## intermetallic La2Ag2Zn3 [C2/m]
ML-r²SCAN results
longitudinal sound velocity: 3.52 km s⁻¹

## MgZn5Ga2Si2O13 [P-1]
ML-r2SCAN+rVV10 results
cohesion energy: 4.98 eV per atom